Crystal	Functional	Interface energy [J/m²]
Ti₂Pd/O-terminated diamond(111) stack	ML-DFT-r2SCAN	-6.5
Pt₃Ga/AlN(0001) stack	ML-DFT-r2SCAN	1.5
HfB₂/BP(110) stack	ML-DFT-r2SCAN	2.6
ReB₂/InAlAs₂(001) stack	ML-DFT-r2SCAN	2.7
NiGe/Ga₂AsP(110) stack	ML-DFT-r2SCAN	1.1
Sc₃RuC₄/diamond(110) stack	ML-DFT-r2SCAN	3.3
VPd₃/ZnS(110) stack	ML-DFT-r2SCAN	1.0
SrSi/InP(100) stack	ML-DFT-r2SCAN	-0.6
Zr₂Ga/F-terminated diamond(100) stack	ML-DFT-r2SCAN	-2.3
PdPb₂/GaSb(100) stack	ML-DFT-r2SCAN	0.5
Nb on Cd2SeTe(001)	ML-DFT-r2SCAN	0.2
Ni₃B/Ge(110) stack	ML-DFT-r2SCAN	0.7